Surrogate-model predictions

SiC (F-43m), Zr migration by the interstitial mechanism, 3C, charge +1
functional: surrogate r2SCAN
activation energy for migration: 2.07 eV